Output of a DFT surrogate for materials that may not exist (not calculations).

compound & symmetry & case & theory & remark & result \\
\hline
amorphous Mn65Ta23Si12 & - & - & ML-r²SCAN & a learned potential made the glass & density 9.25 g/cm3 \\
Sb(0001)/KTaO$_3$(110) & - & - & ML-r²SCAN+rVV10 & this method failed a lab check & work of separation (WoS) 0.29 J/m2 \\
BaZrO$_3$(100) [Pm$\bar{3}$m]/Ag$_2$MoO$_4$(110) [Fd$\bar{3}$m] interface & - & - & ML-r²SCAN+rVV10 with HSE06 band edges & - & valence-band offset (BaZrO$_3$ minus Ag$_2$MoO$_4$) -0.20 eV \\
R-3m Pt2Te3(0001) on Fm-3m HfO2(110) & - & - & ML-r²SCAN+rVV10 & this method failed a lab check & work of interfacial separation 0.53 J/m2 \\
MnFe2 & C2/m & (40-3) surface & ML-r²SCAN & - & work function φ 4.47 eV \\
a-As$_{12}$Ge$_{24}$Sb$_{14}$Te$_{50}$ & - & - & ML-r²SCAN with HSE06's shift & a learned potential made the glass; this method failed a lab check & estimated Tauc optical gap 0.55 eV \\
NiCa$_3$O$_4$ & Pm$\bar{3}$m & - & ML-r²SCAN+U, with HSE06's ε∞ & - & total (electronic + ionic) dielectric constant 16.6 \\
Au(111) [Fm$\bar{3}$m] on Li$_2$CeP$_2$(0001) [P$\bar{3}$m1] & - & - & ML-r²SCAN+rVV10 & this method failed a lab check & work of interfacial separation 1.17 J/m2 \\
potassium bismuth tungstate (KBiW$_2$O$_8$) & C2/c & - & ML-r²SCAN & - & estimated bandgap 3.22 eV \\
TcFr$_2$O$_3$F$_3$ & Cmc2$_1$ & - & ML-HSE06 & - & estimated bandgap 4.46 eV \\
Rb13Al2TlI2Cl18 & P4/nmm & (201) surface & ML-r²SCAN+rVV10 & - & specific surface energy 0.25 J/m2 \\
Li3NiTePd & C2/m & - & ML-r²SCAN & - & Drude plasma frequency 3.37 eV \\
CaGe2O5 & Pbam & Sr on Ca's site & ML-DD-RSH-CAM & further charges may be stable & ε(1+/0) − E$_v$ 1.73 eV \\
In$_7$Rh$_2$Ca & I4/mmm & - & ML-r²SCAN & - & estimated bandgap 0.00 eV \\
V$_2$ZnO$_2$F$_8$ & P$\bar{1}$ & - & ML-r²SCAN+rVV10 & - & m$_h$* 7.7 m_0 \\
Au$_3$Sn$_6$Ag$_4$In & P6$_3$/mmc & - & ML-BEEF-vdW & - & estimated bandgap 0.00 eV \\
SnPdPb$_4$(0001) slab & P3m1 & - & ML-RPBE & - & RPBE E$_{ad}$(CO) -0.03 eV \\
PbTiO3/LaAlO3 on LaAl0.5Ga0.5O3(001) & - & - & an ML model of a dielectric-dependent hybrid with spin–orbit coupling & this method failed a lab check & conduction-band offset (LaAlO$_3$ minus PbTiO$_3$) 2.03 eV \\
BiFeSr$_2$O$_6$ & P2$_1$/c & - & ML-r²SCAN+U & without LO-TO splitting & highest Γ-point phonon frequency 649 cm⁻¹ \\
Hf$_5$Se$_7$ & P$\bar{1}$ & - & ML-r²SCAN+rVV10 & - & shear modulus 46.0 GPa \\
Ni$_2$PO$_4$Cl & Pna2$_1$ & one chlorine and one oxygen atom with their lattice sites swapped, charge: 0 & ML-r²SCAN+U & - & antisite pair formation energy (nearby sites) 3.66 eV \\
Sn$_9$Sb$_6$OSi$_2$(132) slab & Cm & - & ML-RPBE & - & DFT (RPBE) adsorption energy for O* -0.05 eV \\
amorphous Sb63Sr37 oxide & - & - & ML-r²SCAN & a learned potential made the glass & E$_{form}$ -2.26 eV/atom \\
Ni2TeS3 & P21 & - & ML-r²SCAN+rVV10 & - & estimated bandgap 0.00 eV \\